Rough figures, taken from calculations and perturbed at random

approximate HSE06 gives the Y_Ca-Y_Ca pair in fluorite CaF2 (remark: the host may rearrange around Y_Ca–Y_Ca(-1); the host may rearrange around Y_Ca(-1)) a binding energy (positive if they attract) (Y_Ca(-1) + Y_Ca(0) → Y_Ca–Y_Ca(-1)) of 1.08 eV. approximate HSE06 predicts that the nearest-neighbour configuration of the As_Ga substitutional defect and the Be_Ga substitutional defect in zinc-blende GaAs has a binding energy for E_F pinned at the conduction band's bottom of -0.17 eV. approximate HSE06 predicts that a nearest-neighbor pair of interstitial F and substitutional S on the C sublattice in 4H-SiC has a binding energy (positive if they attract) (S_C(+2) + F_i(+1) → S_C–F_i(+3)) of -0.34 eV. approximate HSE06 gives Sc on Hf's site next to Ta on Hf's site in HfO2 (space group Pca21) a binding energy in the neutral charge state of 4.42 eV. approximate HSE06 predicts that the nearest-neighbour configuration of an extra Li atom between lattice sites and the V_Ge defect in diamond-cubic Ge (space group Fd-3m) (remark: the atom fills the vacancy) has a binding energy of the 0 complex of 1.16 eV. approximate HSE06 predicts that the Ge_Al substitutional defect next to substitutional Si on the Al site in alpha-Al2O3 (space group R-3c) has a binding energy (positive if they attract) (between neutral defects) of 2.48 eV. approximate HSE06 gives the aluminum vacancy beside tellurium at an arsenic site in zinc-blende AlAs (space group F-43m) (remark: v_Al can rearrange into a lower defect) a defect-pair binding energy for Te_As(+1) + v_Al(-1) → Te_As–v_Al(0) of 1.04 eV. approximate HSE06 predicts that the nearest-neighbour configuration of a vacancy left by a missing C atom and one Al atom in place of a host C atom in C (space group Fd-3m) has a complex binding energy for total charge 0 of 7.13 eV. approximate HSE06 gives interstitial C next to interstitial O in diamond cubic Si (space group Fd-3m) a binding energy (positive if they attract) (C_i(0) + O_i(0) → C_i–O_i(0)) of 1.4 eV. approximate HSE06 predicts that the nearest-neighbour pair of a single Ga atom replacing Zn and substitutional N on the O site in InGaZnO4 (space group P2/m) (an ordered alloy) (remark: Ga_Zn–N_O(+4) may not be converged; N_O(+5) may not be converged) has a complex binding energy with E_F at the valence band's top of -3.14 eV. approximate HSE06 predicts that the Zn vacancy as a nearest neighbour of N at a site normally held by Se in zinc-blende ZnSe (space group F-43m) (remark: N_Se–v_Zn can rearrange into a lower defect) has an energy lowering upon pairing, N_Se(-1) + v_Zn(-2) → N_Se–v_Zn(-3) of -1.95 eV. approximate HSE06 predicts that S at a site normally held by O adjacent to P occupying one Si site in low quartz (SiO2) has a binding energy in the neutral charge state of 0.72 eV. approximate HSE06 gives the H interstitial in the first coordination shell of substitutional Si on the B site in zinc-blende BN a binding energy in the neutral charge state of 4.08 eV. approximate HSE06 predicts that a vacancy on the O sublattice in the first coordination shell of the Sc_Hf substitutional defect in HfZrO4 (space group Pc) (an ordered alloy) has a binding energy (positive if they attract) (Sc_Hf(-1) + v_O(+1) → Sc_Hf–v_O(0)) of 0.6 eV. approximate HSE06 predicts that Al on Ga's site next to Be on Ga's site in beta-Ga2O3 has a binding energy (positive if they attract) (between neutral defects) of -0.1 eV. approximate HSE06 gives a phosphorus atom occupying a germanium site next to phosphorus replacing a germanium atom in quartz-type GeO2 a complex binding energy, P_Ge(+1) + P_Ge(+1) → P_Ge–P_Ge(+2) of -0.98 eV. approximate HSE06 predicts that the Cl_O-N_O complex in monoclinic ZrO2 (remark: Cl_O–N_O(+6) may not be converged; the host may rearrange around Cl_O(+3)) has a binding energy (positive if they attract) (Fermi level at the host's own trapped hole's level) of -0.69 eV. approximate HSE06 gives the H_i-N_i pair in wurtzite AlN (space group P63mc) a fixed-charge binding energy (q = +2) of -0.32 eV. approximate HSE06 gives Sr occupying one La site and F on the O sublattice on neighbouring sites in hexagonal La2O3 (remark: the host may rearrange around Sr_La(+1)) an equilibrium binding energy at the host's own trapped hole's level of -0.17 eV. approximate HSE06 predicts that the F_O-V_Al complex in rhombohedral LaAlO3 (space group R-3c) has a binding energy (positive if they attract) (F_O(+1) + v_Al(-3) → F_O–v_Al(-2)) of 1.2 eV. approximate HSE06 predicts that the F_O-H_i complex in hafnon, HfSiO4 has an equilibrium binding energy at mid-gap of -0.55 eV. approximate HSE06 predicts that an empty In lattice site paired with a single Mg atom replacing In at nearest-neighbour distance in zinc-blende InP (remark: Mg_In–v_In(0) can rearrange into a lower defect; the host may rearrange around Mg_In–v_In(0); Mg_In–v_In can rearrange into a lower defect; v_In(0) can rearrange into a lower defect; the host may rearrange around v_In(0); v_In can rearrange into a lower defect) has a binding energy (positive if they attract) (Mg_In(-1) + v_In(0) + h⁺ → Mg_In–v_In(0)) of 1.81 eV. approximate HSE06 predicts that a complex of the beryllium vacancy and an oxygen vacancy in wurtzite BeO has a binding energy when E_F lies at the valence band's top of 0.41 eV. approximate HSE06 predicts that a F_O substitution paired with Ga replacing a Sn atom in cassiterite (SnO2) has a binding energy (positive if they attract) (F_O(+1) + Ga_Sn(-1) → F_O–Ga_Sn(0)) of 0.65 eV. approximate HSE06 gives Si occupying one Ga site as a nearest neighbour of substitutional O on the P site in zinc-blende GaP a binding energy in the neutral charge state of 1.8 eV. approximate HSE06 predicts that C replacing a Si atom beside substitutional B on the Ge sublattice in zinc-blende SiGe (an ordered alloy) (remark: B_Ge–C_Si(-1) can rearrange into a lower defect; C_Si(0) can rearrange into a lower defect) has a binding energy (positive if they attract) (Fermi level at the valence band's top) of -0.43 eV. approximate HSE06 predicts that the Ca_Y-Zr_Y complex in cubic Y2O3 has an energy released by the reaction Ca_Y(-1) + Zr_Y(+1) → Ca_Y–Zr_Y(0) of 0.55 eV. approximate HSE06 predicts that F on O's site next to N on O's site in bixbyite In2O3 (space group Ia-3) has an energy released by the reaction F_O(+1) + N_O(+2) → F_O–N_O(+3) of -0.33 eV.